ML-r2SCAN+rVV10 predicts that C20H14CdO16S2 in P-1 has a rate of change of the band gap with pressure of -69 meV/GPa.

ML-r2SCAN with HSE06 band edges predicts that H in an interstitial position in N3YZn3 in P63/mmc (in the growth limit that most favours this defect) (remark: further charges may be stable) has a defect formation energy of the -1 charge state for EF at the valence band edge of 3.74 eV.

ML-r2SCAN+rVV10 gives technetium(IV) chloride (TcCl4) in P2/c a phonon contribution to the Helmholtz free energy (T = 200 K) of 13.1 meV atom⁻¹.

ML-r2SCAN predicts that Au3P4Sc2 in C2/m has a specific isochoric heat capacity cv at T = 298 K of 0.255 J g⁻¹ K⁻¹.

ML-r2SCAN gives Au7Se in Fm-3m a color coordinate L* of 82.8.

ML-r2SCAN predicts that Pr6Zn5 in I4/mmm has an RMS Fermi velocity of 2.96 ×10⁵ m/s.

ML-r2SCAN+rVV10 gives rhombohedral Ni3Se2(10-11)/NaCl-type TbTe(100) a contact potential difference Φ(Ni3Se2) − Φ(TbTe) of 1.40 eV.

ML-HSE06 + SOC gives the MgSTe (Te fraction 0.6875)/GaSb heterojunction on a (001) GaSb substrate a predicted Eg(GaSb) of 0.609 eV.

ML-r2SCAN shifted to the HSE06 gap predicts that Ca3InNaO6 in P21/c has a predicted absorption onset relative to the band gap of 0.134 eV.

ML-r2SCAN predicts that LaMg3V2 in C2/m has an optical dielectric constant (real part, 633 nm) of -5.8.

ML-r2SCAN+U predicts that TiHfO4 in I41md has a n at 589 nm of 2.45.

ML-r2SCAN gives NbVZn4 in F-43m an imaginary part of the dielectric constant at a wavelength of 633 nm of 26.8.